crystal; theory; remark; energy of formation from the elements [eV per atom]
amorphous tantalum-zirconium-boron alloy (57 at.% Ta, 25 at.% Zr and 18 at.% B); ML-r2SCAN meta-GGA; a learned potential made the glass; -0.03
amorphous Hf88Zr12 oxynitride with 81% N; ML-r²SCAN+rVV10; a learned potential made the glass; -2.16